# Properties predicted by machine learning for real and hypothetical materials

We ran ML-r²SCAN+rVV10 on P2O3 (space group No. 14) (remark: without LO-TO splitting) and found that its highest-frequency Γ mode without LO–TO splitting is 1075 cm⁻¹. We ran ML-r²SCAN+rVV10 on NaAlS2 (space group No. 15) (remark: without LO-TO splitting) and found that its highest-frequency Γ mode without LO–TO splitting is 515 cm⁻¹. When PtZrO4 (space group Cmmm) is calculated with ML-r²SCAN (remark: without LO-TO splitting), the highest-frequency Γ mode without LO–TO splitting is 760 cm⁻¹. We ran ML-r²SCAN+rVV10 on CH3MnNa3O7Ag2 (space group No. 11) (remark: without LO-TO splitting) and found that its highest-frequency Γ mode without LO–TO splitting is 3485 cm⁻¹. When BaCu2V2O8 (space group I-42d) is calculated with ML-r²SCAN (remark: without LO-TO splitting), the highest-frequency Γ mode without LO–TO splitting is 910 cm⁻¹. When Sr2Cu2Bi2Sb2S9 (space group No. 55) is calculated with ML-r²SCAN (remark: without LO-TO splitting), the highest-frequency Γ mode without LO–TO splitting is 331 cm⁻¹. When FrPaAs2 (space group R-3m) is calculated with ML-r²SCAN+rVV10 (remark: without LO-TO splitting), the highest-frequency Γ mode without LO–TO splitting is 195 cm⁻¹. We ran ML-HSE06 on Sr2Ga2O5 (space group No. 21) (remark: without LO-TO splitting) and found that its highest-frequency Γ mode without LO–TO splitting is 784 cm⁻¹. When YbFe4Zn8 (space group No. 139) is calculated with ML-r²SCAN (remark: without LO-TO splitting), the highest-frequency Γ mode without LO–TO splitting is 259 cm⁻¹. When Cr2InBiP2 (space group No. 157) is calculated with ML-r²SCAN (remark: without LO-TO splitting), the highest-frequency Γ mode without LO–TO splitting is 365 cm⁻¹. We ran ML-r²SCAN on K2Pt(CN)4 (space group No. 74) (remark: without LO-TO splitting) and found that its highest-frequency Γ mode without LO–TO splitting is 2276 cm⁻¹. When ordered Cs1.5Na1.5FeRhI9 (space group No. 2) is calculated with ML-r²SCAN+U+rVV10 (remark: without LO-TO splitting), the highest-frequency Γ mode without LO–TO splitting is 225 cm⁻¹. When CrVMo2O6 (space group R3) is calculated with ML-r²SCAN+U (remark: without LO-TO splitting), the highest-frequency Γ mode without LO–TO splitting is 652 cm⁻¹. When Gd4Lu6Sn5Te20 (space group P21) is calculated with ML-r²SCAN+rVV10 (remark: without LO-TO splitting), the highest-frequency Γ mode without LO–TO splitting is 170 cm⁻¹. When K2MnSe2 (space group No. 72) is calculated with ML-r²SCAN+rVV10 (remark: without LO-TO splitting), the highest-frequency Γ mode without LO–TO splitting is 235 cm⁻¹. When Co3MgC (space group No. 221) is calculated with ML-r²SCAN (remark: without LO-TO splitting), the highest-frequency Γ mode without LO–TO splitting is 688 cm⁻¹.